Approximate values from a learned model for materials that may not exist (not calculations).

Calculations on YPb2 on Ge(001) with ML-r²SCAN yield an energy per unit interface area of 0.07 J m⁻².

With ML-r²SCAN, we obtain for V<sub>3</sub>B<sub>2</sub> on an InAlAs<sub>2</sub>(001) substrate an energy per unit interface area of 1.47 J m⁻².

Calculations on Sc<sub>5</sub>Si<sub>3</sub> on a zinc selenide (001) substrate with ML-r²SCAN yield an energy per unit interface area of -0.80 J m⁻².

Calculations on Sc<sub>3</sub>Si<sub>5</sub> on a boron arsenide (001) substrate with ML-r²SCAN yield an energy per unit interface area of 0.41 J m⁻².

With ML-r²SCAN, we obtain for YAg on AlGaN2(000-1) an energy per unit interface area of 0.11 J m⁻².

Calculations on HfPt3 on AlGaN2(10-10) with ML-r²SCAN yield an energy per unit interface area of 1.77 J m⁻².

With ML-r²SCAN, we obtain for ScNiGa2 on GaN(0001) an energy per unit interface area of 0.52 J m⁻².

Calculations on VIr<sub>3</sub> on an O-terminated diamond(110) substrate with ML-r²SCAN yield an energy per unit interface area of 0.54 J m⁻².

Calculations on cobalt on a cadmium sulfide (0001) substrate with ML-r²SCAN yield an energy per unit interface area of 1.61 J m⁻².

With ML-r²SCAN, we obtain for Au<sub>3</sub>In on an aluminum antimonide (001) substrate an energy per unit interface area of 0.15 J m⁻².

With ML-r²SCAN, we obtain for CoGa on a c-BN(110) substrate an energy per unit interface area of 3.40 J m⁻².

Calculations on Ho on ZnO(0001) with ML-r²SCAN yield an energy per unit interface area of -7.10 J m⁻².

With ML-r²SCAN, we obtain for ZrH on 6H-SiC(000-1) an energy per unit interface area of 1.02 J m⁻².

With ML-r²SCAN, we obtain for Mg2Y on c-BN(001) an energy per unit interface area of 2.38 J m⁻².

With ML-r²SCAN, we obtain for Zr5Te4 on InAs(110) an energy per unit interface area of 0.15 J m⁻².

Calculations on V3Pd on GaN(10-10) with ML-r²SCAN yield an energy per unit interface area of 1.34 J m⁻².

With ML-r²SCAN, we obtain for hafnium disilicide on a germanium(111) substrate an energy per unit interface area of 0.72 J m⁻².

Calculations on tungsten diboride on an indium arsenide (100) substrate with ML-r²SCAN yield an energy per unit interface area of 1.83 J m⁻².

With ML-r²SCAN, we obtain for vanadium nitride on a boron phosphide (110) substrate an energy per unit interface area of 1.55 J m⁻².

Calculations on cobalt on a diamond(100) substrate with ML-r²SCAN yield an energy per unit interface area of 4.39 J m⁻².

Calculations on NbAl3 on diamond(110) with ML-r²SCAN yield an energy per unit interface area of 3.87 J m⁻².

Calculations on Ti<sub>3</sub>Pt on a germanium(100) substrate with ML-r²SCAN yield an energy per unit interface area of 0.22 J m⁻².

Calculations on palladium diantimonide on an InAlAs<sub>2</sub>(001) substrate with ML-r²SCAN yield an energy per unit interface area of 0.87 J m⁻².

With ML-r²SCAN, we obtain for Be<sub>5</sub>Au on an AlGaN<sub>2</sub>(000-1) substrate an energy per unit interface area of -0.80 J m⁻².

With ML-r²SCAN, we obtain for Ni<sub>5</sub>Ga<sub>3</sub> on a boron arsenide (001) substrate an energy per unit interface area of 1.02 J m⁻².

With ML-r²SCAN, we obtain for lanthanum dihydride on a silicon(100) substrate an energy per unit interface area of 0.03 J m⁻².

Calculations on Fe3Sn on AlGaN2(0001) with ML-r²SCAN yield an energy per unit interface area of 2.27 J m⁻².

Calculations on titanium trialuminide on an α-Ga<sub>2</sub>O<sub>3</sub>(0001) substrate with ML-r²SCAN yield an energy per unit interface area of -3.33 J m⁻².

With ML-r²SCAN, we obtain for hafnium digermanide on a SiGe(110) substrate an energy per unit interface area of 1.05 J m⁻².

Calculations on Sc<sub>5</sub>Si<sub>3</sub> on an aluminum arsenide (110) substrate with ML-r²SCAN yield an energy per unit interface area of -0.01 J m⁻².

With ML-r²SCAN, we obtain for diplatinum silicide on a zinc sulfide (110) substrate an energy per unit interface area of 1.29 J m⁻².

Calculations on TiPt<sub>3</sub> on an aluminum arsenide (110) substrate with ML-r²SCAN yield an energy per unit interface area of 0.50 J m⁻².